Estimates, from a fitted model

Columns: ML-estimated static relative permittivity; ML-estimated point of fusion [K]; ML-estimated characteristic Debye temperature [kelvins]
LaMnIn5O10: 15 1875 400
Zn<sub>2</sub>BiPO<sub>6</sub>: 16 1229 360
CsCuBi<sub>3</sub>Se<sub>6</sub>: 42 988 160
Na<sub>2</sub>CrBrO<sub>4</sub>: 6.3 851 280
CsKMoO<sub>4</sub>: 6.7 1121 210
FeTiTaO<sub>6</sub>: 38 1829 540
Ni<sub>0.6</sub>Mg<sub>0.4</sub>I<sub>2</sub>: 6.9 860 140
Ba0.96Ca0.04ZrO3: 52 2828 540